Neural-network predictions for materials that may not exist (not first-principles results)

Crystal, Functional, Remark, Work of separation W_sep [J/m^2]
Ba₄Sb₂O(001) [I4/mmm]/SiO₂(001) [I4̄2d] interface, ML-r2SCAN+rVV10, this method failed a lab check, 1.8
Cu₆Sn₅(110) [C2/c]/CuS₂(110) [Pa3̄] interface, ML-r2SCAN+rVV10, this method failed a lab check, 1.5
Fm-3m TiN(100) on Fd-3m ZnAl2O4(100), ML-r2SCAN+rVV10, this method failed a lab check, 2.2
Ag₂BaSnSe₄(010) [I222]/La₂O₃(0001) [P3̄m1] interface, ML-r2SCAN+rVV10, this method failed a lab check, 0.5
NbRu(110) [P4/mmm]/NaSmS₂(101̄4) [R3̄m] interface, ML-r2SCAN+rVV10, this method failed a lab check, 1.6
"PbI₂(0001) [P6₃mc] [4H polytype]/W(110) [Im3̄m] interface, fit 2", ML-r2SCAN+rVV10, this method failed a lab check, 1.0
"V₃Sn(100) [Pm3̄n]/Tm(0001) [P6₃/mmc] interface, fit 3", ML-r2SCAN+rVV10, this method failed a lab check, 3.1
I4/mmm Bi2O2Se(101) on Fm-3m MgO(100), ML-r2SCAN+rVV10, this method failed a lab check, 0.5